Within ML-DFT (r2SCAN), ZnCr2SnSe6 (zinc chromium tin selenide) (#146) is found to have a minimum phonon thermal conductivity of 0.68 W/m·K.

Within ML-r2SCAN+rVV10, CuInSnS (copper indium tin sulfide) (#24) is found to have a minimum phonon thermal conductivity of 0.53 W/m·K.

Pt9Ag3Al7Sc2Y3 (#115) was studied in ML-DFT (r2SCAN) (remark: probably metallic, and in good metals electrons carry most of the heat), where its minimum phonon thermal conductivity equals 0.73 W/m·K.

Zr3Pt2PdZn2In (Amm2) was studied in ML-DFT (r2SCAN) (remark: probably metallic, and in good metals electrons carry most of the heat), where its minimum phonon thermal conductivity equals 0.74 W/m·K.

Sc3ZrCo2 (R32) was studied in ML-DFT (r2SCAN) (remark: probably metallic, and in good metals electrons carry most of the heat), where its minimum phonon thermal conductivity equals 0.74 W/m·K.

Zn3SrO4 (zinc strontium oxide) (#121) was studied in ML-r2SCAN+U, where its minimum phonon thermal conductivity equals 1.0 W/m·K.

Nb3Se (niobium selenide) (#223) was studied in ML-DFT (r2SCAN) (remark: probably metallic, and in good metals electrons carry most of the heat), where its minimum phonon thermal conductivity equals 1.1 W/m·K.

Within ML-DFT (r2SCAN), CrPd4Al3 (P4/mmm) (remark: probably metallic, and in good metals electrons carry most of the heat) is found to have a minimum phonon thermal conductivity of 1.0 W/m·K.

Ba2Ge7O18 (#2) was studied in ML-DFT (r2SCAN), where its minimum phonon thermal conductivity equals 1.3 W/m·K.

Within ML-DFT (r2SCAN), W5In3Ta4ScMg2 (#129) (remark: probably metallic, and in good metals electrons carry most of the heat) is found to have a minimum phonon thermal conductivity of 0.65 W/m·K.

the Zr-V-Sn-Pt compound Zr2VSn3Pt8 (#62) was studied in ML-DFT (r2SCAN) (remark: probably metallic, and in good metals electrons carry most of the heat), where its minimum phonon thermal conductivity equals 0.66 W/m·K.

Within ML-DFT (r2SCAN), the Al-Sn compound Al3Sn (#223) (remark: probably metallic, and in good metals electrons carry most of the heat) is found to have a minimum phonon thermal conductivity of 0.62 W/m·K.

Within ML-DFT (r2SCAN), PdAu2F8 (palladium gold fluoride) (#14) is found to have a minimum phonon thermal conductivity of 0.53 W/m·K.

C16H20CuN4O6 (#2) was studied in ML-r2SCAN+rVV10, where its minimum phonon thermal conductivity equals 1.0 W/m·K.

RhGeTe3 (#11) was studied in ML-r2SCAN+rVV10 (remark: probably metallic, and in good metals electrons carry most of the heat), where its minimum phonon thermal conductivity equals 0.42 W/m·K.

Ba4Ga3Zn (Pmm2) was studied in ML-DFT (r2SCAN) (remark: probably metallic, and in good metals electrons carry most of the heat), where its minimum phonon thermal conductivity equals 0.29 W/m·K.

KH5P2Se8 (#14) was studied in ML-DFT (r2SCAN), where its minimum phonon thermal conductivity equals 0.33 W/m·K.

the Sc-Hf-K compound ScHfK4 (#113) was studied in ML-DFT (r2SCAN) (remark: probably metallic, and in good metals electrons carry most of the heat), where its minimum phonon thermal conductivity equals 0.25 W/m·K.

MnBAsO (#26) was studied in ML-DFT (r2SCAN) (remark: probably metallic, and in good metals electrons carry most of the heat), where its minimum phonon thermal conductivity equals 1.2 W/m·K.

Within ML-r2SCAN+rVV10, the Yb-Cu compound YbCu (#194) (remark: probably metallic, and in good metals electrons carry most of the heat) is found to have a minimum phonon thermal conductivity of 0.44 W/m·K.

InSr2O6 (indium strontium oxide) (#2) was studied in ML-r2SCAN+U, where its minimum phonon thermal conductivity equals 1.0 W/m·K.

Er2O2S (I4/mmm) was studied in ML-DFT (r2SCAN), where its minimum phonon thermal conductivity equals 0.8 W/m·K.

Within ML-r2SCAN+rVV10, Cs2Cu2ThTe4 (cesium copper thorium telluride) (#12) is found to have a minimum phonon thermal conductivity of 0.32 W/m·K.

SrLu2Bi (P4/mmm) was studied in ML-r2SCAN+rVV10 (remark: probably metallic, and in good metals electrons carry most of the heat), where its minimum phonon thermal conductivity equals 0.36 W/m·K.